Machine-learning estimates for possibly hypothetical materials:

When hexagonal GaN(0001)A/cubic HfO2(111) is calculated with ML-r²SCAN+rVV10 with HSE06 band edges, the valence band offset (GaN relative to HfO2) is 0.95 eV.
When CoGa3/Si(110), with Ba segregated at the interface is calculated with ML-r²SCAN with HSE06 band edges (remark: this method failed a lab check), the Schottky barrier height for electrons is 0.48 eV.